Learned estimates of DFT results for possibly hypothetical materials (not calculations):

An O_{i} center in FeTaO4 in P2/c was studied in ML-HSE06 (remark: further charges may be stable), where its transition level above valence band (+1/0) equals 1.04 eV. Within ML-r2SCAN+U and HSE06, YbVO3 in P-1 is found to have a static permittivity of 18.4.